KMnO2 (space group Pmmn); ML-r2SCAN+U; hole eff. mass 4.0 m_e
CdGa4P4Se (space group R3m), Ga/Cd site exchange, charge: 0; ML-r2SCAN+rVV10; swap energy ΔE_swap for two nearby atoms 0.15 eV
Ba2In5P5 (space group Pnma); ML-r2SCAN+rVV10; mean κ_lat at 300 K with no phonon–isotope scattering (r2SCAN phonon BTE) 2.42 W/(m K)
Ba2ZrVO6 (space group I4/mmm), Cl dopant on an O site; ML-DFT-HSE06 (remark: further charges may be stable); E(+1/0) - E_VBM 1.54 eV
amorphous Si59Ca41 oxynitride with 18% N; ML-DFT-r2SCAN (remark: a learned potential made the glass); zero-frequency dielectric constant 9.0
BaZnTeP (space group P4/nmm), (100)-oriented surface; ML-r2SCAN+rVV10; surface energy per unit area 0.49 J/m²
ZnAlSbTe (space group R3m), Cl dopant on a Te site, optimal growth conditions for forming the defect; ML-r2SCAN+rVV10 with HSE06 band edges (remark: further charges may be stable); defect formation energy with EF halfway between the VBM and CBM 1.53 eV
amorphous Ga–Ge–As–Se–S (4 at.% Ga, 4 at.% Ge, 15 at.% As, 73 at.% Se and 4 at.% S); ML-r2SCAN+D3 (remark: a learned potential made the glass); predicted Eg excluding tail states 1.57 eV
Lu5Fe12Si6Ge4Ru8 (space group P1); ML-DFT-r2SCAN; predicted energy band gap 0.00 eV
CaCO3 (calcium carbonate) (space group R-3c); ML-r2SCAN+rVV10, quasi-harmonic to first order; mean linear thermal expansion coefficient at 300 K from r2SCAN 10.1 ppm/K
Ga0.1875Al0.8125As/Al0.375In0.625P, pseudomorphic on Ge(110); ML-HSE06 + SOC (remark: this method failed a lab check); valence band offset Ev(first layer) − Ev(second layer) 0.16 eV
Zn3Cd3As8P4 (space group C2/m); ML-DFT-r2SCAN; αV/3 at 300 K 7.7 ppm/K
CaLa2Y6 (space group P-1); ML-DFT-r2SCAN; electron-phonon resistivity at 300 K 171 μΩ-cm
InSiS3 (space group P-31m); ML-r2SCAN, averaged at 300 K, over all directions; ⟨mh*⟩ 1.27 m_e
HfAgIn (space group P63mc); ML-DFT-r2SCAN; predicted energy band gap 0.00 eV
MgAg10Ge14 (space group Imm2); ML-DFT-r2SCAN; predicted energy band gap 0.00 eV